{"compound": "Cd3Ta gate electrode on a-ZrO2, interfacial oxygen 2 nm⁻²", "method": "ML-r2SCAN", "remark": "a learned potential made the glass; this method failed a lab check", "effective work function [eV]": 4.06}
{"compound": "Ti3Mo gate electrode on a-ZrO2, interfacial oxygen 7 nm⁻²", "method": "ML-r2SCAN", "remark": "a learned potential made the glass; this method failed a lab check", "effective work function [eV]": 3.67}
{"compound": "crystalline MgTiC2 gate electrode on a-Al2O3, interfacial oxygen 4.5 nm⁻²", "method": "ML-r2SCAN", "remark": "a learned potential made the glass; this method failed a lab check", "effective work function [eV]": 3.64}
{"compound": "largely disordered La3Cu gate electrode on a-Al2O3, interfacial oxygen 2 nm⁻²", "method": "ML-r2SCAN", "remark": "a learned potential made the glass; this method failed a lab check", "effective work function [eV]": 3.22}
{"compound": "AlCr on amorphous ZrO2", "method": "ML-r2SCAN", "remark": "a learned potential made the glass; this method failed a lab check", "effective work function [eV]": 3.65}
{"compound": "crystalline WNiN2 gate electrode on a-HfO2, interfacial oxygen 4.5 nm⁻²", "method": "ML-r2SCAN", "remark": "a learned potential made the glass; this method failed a lab check", "effective work function [eV]": 5.03}
{"compound": "NbSn gate electrode on a-ZrO2", "method": "ML-r2SCAN", "remark": "a learned potential made the glass; this method failed a lab check", "effective work function [eV]": 4.29}
{"compound": "ScNi gate electrode on a-HfO2", "method": "ML-r2SCAN", "remark": "a learned potential made the glass; this method failed a lab check", "effective work function [eV]": 3.42}